a HfO₂(010) (Pbca)/cubic AgBr(110) junction was studied in ML-r²SCAN+rVV10 with HSE06 band edges, where its valence band step from AgBr to HfO₂ equals -2.1 eV.
Within ML-r²SCAN+rVV10 with HSE06 band edges, an orthorhombic Gd₃NbO₇(100)/cubic Si(110) junction, fit 4 (remark: 4f levels left out) is found to have a valence band step from Si to Gd₃NbO₇ of -3.5 eV.
a cubic Li₂Se(110)/rhombohedral CaSnF₆(01-12) junction was studied in ML-r²SCAN+rVV10 with HSE06 band edges, where its valence band step from CaSnF₆ to Li₂Se equals 5.7 eV.
a monoclinic HfZrO₄(10-2) [ferroelectric hafnia (210)]/C-type Tm₂O₃(110) junction was studied in ML-r²SCAN+rVV10 with HSE06 band edges (remark: 4f levels left out), where its valence band step from Tm₂O₃ to HfZrO₄ equals 0.1 eV.
a cubic K₂O(110)/hexagonal MoTe₂(0001) junction was studied in ML-r²SCAN+rVV10 with HSE06 band edges, where its valence band step from MoTe₂ to K₂O equals 0.2 eV.
Within ML-r²SCAN+rVV10 with HSE06 band edges, a trigonal Ge₂Sb₂Te₅(0001)/anti-Ruddlesden-Popper Ca₄P₂O(001) junction, fit 2 is found to have a valence band step from Ca₄P₂O to Ge₂Sb₂Te₅ of 0.2 eV.
a tetragonal SrWO₄(112)/β-TeO₃(01-12) junction was studied in ML-r²SCAN+rVV10 with HSE06 band edges, where its valence band step from TeO₃ to SrWO₄ equals 0.8 eV.
Within ML-r²SCAN+rVV10 with HSE06 band edges, a cubic Li₂S(111)/InSe(0001) (P6₃/mmc) junction is found to have a valence band step from InSe to Li₂S of 0.4 eV.
an orthorhombic Ca₂SiO₄(110)/rhombohedral Bi₂GeTe₄(0001) junction was studied in ML-r²SCAN+rVV10 with HSE06 band edges, where its valence band step from Bi₂GeTe₄ to Ca₂SiO₄ equals -1.8 eV.
Within ML-r²SCAN+rVV10 with HSE06 band edges, a rhombohedral B₆P(0001)/rhombohedral Sb₂Te₃(0001) junction, fit 2 is found to have a valence band step from Sb₂Te₃ to B₆P of -1.7 eV.
Within ML-r²SCAN+rVV10 with HSE06 band edges, a rhombohedral RbHoS₂(10-14)/cubic Ge(111) junction (remark: 4f levels left out) is found to have a valence band step from Ge to RbHoS₂ of -2.3 eV.
Within ML-r²SCAN+rVV10 with HSE06 band edges, I-42d SiO2(101) on I41/a CaMoO4(112) is found to have a valence band step from CaMoO₄ to SiO₂ of -0.6 eV.